# Predictions of a model fitted to DFT for possibly hypothetical materials

Crystal; Theory; Remark; Result
Hg0.5625Zn0.4375Se/Al0.125Ga0.875Sb on AlAs0.25Sb0.75(001); ML-HSE06 + spin-orbit coupling; this method failed a lab check; hole barrier from Hg0.5625Zn0.4375Se into Al0.125Ga0.875Sb -0.9 eV
Zn0.875Cd0.125S0.625Te0.375/InP0.375As0.625 heterostructure, strained to GaAs0.75P0.25 (110); ML-HSE06 + spin-orbit coupling; this method failed a lab check; hole barrier from Zn0.875Cd0.125S0.625Te0.375 into InAs0.625P0.375 -0.7 eV